{"compound": "Hf2N2H", "space_group": "P-4m2, no. 115", "method": "ML-r2SCAN meta-GGA", "G [GPa]": 131}
{"compound": "InGeTe glass (atomic ratio In:Ge:Te = 9:5:86)", "method": "ML-r2SCAN+rVV10", "remark": "a learned potential made the glass", "E [GPa]": 20.5}
{"compound": "CsCuF4 (101)", "space_group": "I4/mcm, no. 140", "method": "ML-r2SCAN meta-GGA", "surface formation energy [J/m^2]": 0.15}
{"compound": "TiSe on AlN(0001)", "method": "ML-r2SCAN with HSE06 band edges", "remark": "this method failed a lab check", "Ec − EF at the interface [eV]": 1.39}
{"compound": "Bi/BP(001) Schottky contact", "method": "ML-r2SCAN meta-GGA", "γ_int [J/m^2]": 1.04}
{"compound": "Ag2Ge2S5", "space_group": "C2/c, no. 15", "system": "temperature: 300", "method": "ML-r2SCAN+rVV10", "isotropic average of the lattice thermal conductivity tensor at 300 K without isotopic disorder (phonon Boltzmann equation, r2SCAN meta-GGA) [W m-1 K-1]": 0.49}
{"compound": "Cd2MnWO6", "space_group": "R-3", "method": "ML-r2SCAN+U", "hole effective mass [mₑ]": 3.8}
{"compound": "Pd6CoP", "space_group": "P4/mmm", "system": "(112) surface", "method": "ML-RPBE", "RPBE adsorption energy of H [eV]": -0.40}
{"compound": "FeN", "space_group": "P63mc, no. 186", "system": "W at the Fe position", "method": "ML-r2SCAN with HSE06 band edges", "remark": "further charges may be stable", "acceptor level (-/0) above Ev [eV]": 2.07}
{"compound": "ScHfCoIr (100)", "space_group": "F-43m, no. 216", "method": "ML-r2SCAN meta-GGA", "surface formation energy [J/m^2]": 2.46}
{"compound": "B3Ni12Ge", "space_group": "P4/mmm, no. 123", "method": "ML-r2SCAN meta-GGA", "plasma energy [eV]": 2.60}
{"compound": "Ga0.875In0.125As/In0.3125Ga0.6875As0.0625P0.9375 heterojunction (substrate: GaAs(001))", "method": "ML-HSE06 + spin-orbit coupling", "remark": "this method failed a lab check", "CBM of In0.3125Ga0.6875As0.0625P0.9375 relative to In0.125Ga0.875As [eV]": 0.39}
{"compound": "Pm-3m RuAl(110) on Pna21 CdP2(100)", "method": "ML-r2SCAN+rVV10 with HSE06 band edges", "remark": "this method failed a lab check", "Ec − EF at the interface [eV]": 0.95}
{"compound": "Na2ZnSnTe4", "space_group": "I-4, no. 82", "method": "ML-r2SCAN meta-GGA", "formation energy [eV per atom]": -0.62}
{"compound": "Ti4GaSn3Pt2", "space_group": "Pm-3m, no. 221", "system": "interstitial Sn (Sn_i) diffusion, path: the easiest", "method": "ML-r2SCAN on a learned potential's paths", "migration barrier Em [eV]": 0.38}
{"compound": "Cs3RbTl6F10", "space_group": "C2/m, no. 12", "method": "ML-HSE06 hybrid DFT", "estimated band gap Eg [eV]": 4.08}
{"compound": "YOF", "space_group": "Pnma, no. 62", "method": "ML-HSE06 hybrid DFT", "estimated band gap Eg [eV]": 6.99}
{"compound": "Al2Ga4P7H", "space_group": "P212121, no. 19", "method": "ML-HSE06 hybrid DFT", "optical dielectric constant": 8.5}
{"compound": "K2SiO4", "space_group": "C2/m, no. 12", "method": "ML-r2SCAN+rVV10", "hole effective mass [mₑ]": 5.4}
{"compound": "Ti4CdC2", "space_group": "Cmc21, no. 36", "method": "ML-r2SCAN meta-GGA", "unscreened plasma frequency ωp from the r²SCAN functional [eV]": 2.87}
{"compound": "Sn–Zr–In–O glass (27.7 at.% Sn, 3.7 at.% Zr, 2.4 at.% In and 66.3 at.% O)", "method": "ML-r2SCAN with HSE06's shift", "remark": "a learned potential made the glass; this method failed a lab check", "estimated Tauc-plot optical bandgap [eV]": 2.57}
{"compound": "ZnCr4Ir2Pt", "space_group": "Pmm2, no. 25", "method": "ML-r2SCAN meta-GGA", "incompressibility [GPa]": 177}
{"compound": "P-6m2 MoC(10-10) on Pnnm PtO2(110)", "method": "ML-r2SCAN+rVV10 with HSE06 band edges", "remark": "this method failed a lab check", "Ec − EF at the interface [eV]": 0.90}
{"compound": "Rb4AsH", "space_group": "C2/c, no. 15", "method": "ML-r2SCAN meta-GGA", "optical dielectric constant calculated with r2SCAN": 4.98}
{"compound": "Ir", "space_group": "Fm-3m, no. 225", "system": "nickel dissolved at low concentration", "method": "ML-r2SCAN meta-GGA", "ΔH_sol (elemental solute reference) [eV]": 0.22}
{"compound": "Bi(0001)–B-terminated aluminium diboride-structured TaB2(0001) interface", "method": "ML-r2SCAN+rVV10", "remark": "this method failed a lab check", "ideal work of separation [J/m^2]": 0.82}
{"compound": "TaV2/Ga2AsP(001) Schottky contact", "method": "ML-r2SCAN with HSE06 band edges", "remark": "this method failed a lab check", "Ec − EF at the interface [eV]": 1.06}
{"compound": "amorphous Sn64La36 oxide", "method": "ML-r2SCAN+rVV10", "remark": "a learned potential made the glass", "density (d) [g/cm3]": 6.39}
{"compound": "CuSbS2(001) [Pnma] on a BAs(110) [F-43m] substrate", "method": "ML-r2SCAN+rVV10 with HSE06 band edges", "VBM of CuSbS2 relative to BAs [eV]": -0.59}
{"compound": "MgSe0.1875S0.8125/InP heterojunction (substrate: In0.125Al0.875As(001))", "method": "ML-HSE06 + spin-orbit coupling", "remark": "this method failed a lab check", "VBM of MgS0.8125Se0.1875 relative to InP [eV]": -1.87}
{"compound": "Al–Ta–Si–O glass (29.1 at.% Al, 5.6 at.% Ta, 2.6 at.% Si and 62.8 at.% O)", "method": "ML-r2SCAN meta-GGA", "remark": "a learned potential made the glass", "formation energy [eV per atom]": -3.08}
{"compound": "Ni3Mo2O8(WO3)", "space_group": "C2/m", "system": "at 300 K", "method": "ML-r2SCAN+U", "isotopically pure lattice thermal conductivity [W m-1 K-1]": 5.2}